Estimated by a model fitted to DFT

formula; system; functional; result
diamond; extra, interstitial Be atom next to an extra, interstitial Cl atom; estimated HSE06; binding energy at E_F = mid-gap 1.71 eV
wurtzite AlN; single P atom replacing Al in the first coordination shell of the Al vacancy; ML-HSE06; complex binding energy, P_Al(0) + v_Al(-3) → P_Al–v_Al(-3) 0.81 eV
monoclinic ZrO2; one Mg atom in place of a host Zr atom as a nearest neighbour of the O_i defect; surrogate HSE06; binding energy with the Fermi level at the conduction band's bottom -0.42 eV
orthorhombic Si2N2O; B_Si-Be_i complex; ML-predicted HSE06; energy gain upon B_Si(-1) + Be_i(0) → B_Si–Be_i(-1) 0.51 eV